{"compound": "Mn7In21Cu3Ni15", "space_group": "Fd-3m", "method": "ML-r2SCAN", "remark": "without LO-TO splitting", "highest zone-center phonon frequency [cm-1]": 244}
{"compound": "Te2PbSe", "space_group": "R-3m", "method": "ML-r2SCAN", "remark": "without LO-TO splitting", "highest zone-center phonon frequency [cm-1]": 144}